- tetragonal YAuF₆ (space group P4/mmm, #123): ML-r2SCAN meta-GGA ion-clamped dielectric constant 2.47
- Zn₀.₀₆₂₅Mg₀.₉₃₇₅S₀.₄₃₇₅Se₀.₅₆₂₅/InₓGa₁₋ₓAs (x = 0.125) heterojunction grown on InP(001): ML-HSE06 + spin-orbit coupling (remark: this method failed a lab check) CBM of In₀.₁₂₅Ga₀.₈₇₅As relative to Zn₀.₀₆₂₅Mg₀.₉₃₇₅S₀.₄₃₇₅Se₀.₅₆₂₅ -0.90 eV
- NbS deposited on H-terminated diamond(111): ML-r2SCAN meta-GGA specific interface energy γi -0.55 J m-2
- tetragonal Rb₂CaF₄ (space group I4/mmm, #139), (116) surface, from the bulk band edges: ML-r2SCAN meta-GGA ionization energy 7.00 eV
- ZrSe₂ monolayer on an Ag(110) electrode: ML-r²SCAN+rVV10 ideal work of separation (unrelaxed) 0.89 J m-2
- P6/mmm YSi2(10-11) on Fm-3m Au(100), fit 2: ML-r²SCAN+rVV10 (remark: this method failed a lab check) W_sep 2.41 J m-2
- monoclinic ZrTaIn₂O₂ (space group P2/m, #10), O vacancy diffusion, path: the easiest: ML-r²SCAN on a learned potential's paths diffusion barrier 1.58 eV
- glassy 37.2Ta₂O₅-54TeO₂-8.8Al₂O₃ (mol%): ML-r2SCAN meta-GGA (remark: a learned potential made the glass) total dielectric constant (electronic + ionic) 17.4
- monoclinic Ba₆NpTe₂Rh₃O₁₈ (space group Pc, #7), (010) surface: ML-r2SCAN meta-GGA ionization energy 3.74 eV
- tetragonal ThAl₄C₄ (space group I4/m, #87): ML-r2SCAN meta-GGA effective hole mass 0.71 m0
- orthorhombic Pb₂GeO₅ (space group Imma, #74): ML-r²SCAN+U+rVV10 formation energy -1.36 eV per atom
- orthorhombic Sr₃MgInGe₄Pt₄ (space group Amm2, #38): ML-r2SCAN meta-GGA ρ(300 K) 37.6 μΩ·cm
- Ni(001) on top of SrO(001): ML-r²SCAN+rVV10 with HSE06 band edges n-SBH 2.12 eV
- glassy 75.8SiO₂-24.2Ta₂O₅ (mol%): ML-r2SCAN meta-GGA (remark: a learned potential made the glass) total dielectric constant (electronic + ionic) 7.47
- interface between crystalline W₃Mo and a-ZrO₂, interfacial oxygen 2 nm⁻²: ML-r2SCAN meta-GGA (remark: a learned potential made the glass; this method failed a lab check) effective work function 4.04 eV
- I222 Ag2BaSnSe4(010) on C2/c Nb2O5(100): ML-r²SCAN+rVV10 (remark: this method failed a lab check) W_sep 0.48 J m-2
- trigonal AgIrSbO₆ (space group P-31c, #163): ML-r2SCAN meta-GGA formation energy -0.87 eV per atom
- monoclinic MnV(PO₄)₂ (space group P2₁/m, #11), (100) surface, from the bulk band edges: ML-HSE06 hybrid DFT ionization energy 8.38 eV
- cubic Sc₁₂Fe₆Al (space group Im-3, #204), (310) surface: ML-r2SCAN meta-GGA E_vac − EF 3.24 eV
- interface between crystalline Hf₃TiN₄ and a-Al₂O₃, interfacial oxygen 2 nm⁻²: ML-r2SCAN meta-GGA (remark: a learned potential made the glass) work of separation W_sep without relaxation 3.69 J m-2
- triclinic Cu₂VTe₆ (space group P-1, #2): ML-r²SCAN+rVV10 formation energy -0.16 eV per atom
- rhombohedral MgZnSe₂ (space group R3m, #160), Al on the Zn site (AlZn): ML-HSE06 hybrid DFT (remark: further charges may be stable) donor level (+/0) above Ev 2.76 eV
- ScSe2Fe9 (space group R-3m), (10-14) surface: ML-r2SCAN meta-GGA E_vac − EF 3.92 eV
- trigonal Ta₂ZnMo₃N₅ (space group P-3m1, #164): ML-r2SCAN meta-GGA (remark: without LO-TO splitting) maximum zone-center phonon frequency (no LO-TO splitting) 657 cm^-1
- LaScO₃/CaSnO₃ heterojunction grown on LaScO₃(001): an ML model of a dielectric-dependent hybrid + spin-orbit coupling (remark: this method failed a lab check) VBM of LaScO₃ relative to CaSnO₃ 0.70 eV
- Ti₆O(0001) (P-31c)/ZnSb(001) (Pbca) stack: ML-r²SCAN+rVV10 with HSE06 band edges (remark: this method failed a lab check) n-SBH 0.49 eV
- CuZn(110) on top of MoSi-terminated Mo₃Si(001): ML-r²SCAN+rVV10 (remark: this method failed a lab check) W_sep 3.21 J m-2
- monoclinic Mg₄MnSe₅ (space group C2/m, #12), diffusion of interstitial Mn, ion charge: 1, path: the easiest: ML-r²SCAN+rVV10 on a learned potential's paths diffusion barrier 0.91 eV
- orthorhombic CaFeAl₄ (space group Pmma, #51), neutral Al monovacancy (VAl), Al-rich: ML-r2SCAN meta-GGA E_form 1.83 eV
- HfS2 (space group P-3m1), Al on Hf's site: ML-r²SCAN+rVV10 with HSE06 band edges (remark: further charges may be stable) acceptor level (0/-) above Ev 0.17 eV
- BaMg₂As₂(10-11) (P-3m1)/MoO₂(100) (P2₁/c), coincidence cell 3: ML-r²SCAN+rVV10 (remark: this method failed a lab check) W_sep 1.01 J m-2
- HfNb2NiB3Mo5 (space group P4/mmm): ML-r2SCAN meta-GGA shear modulus 133 GPa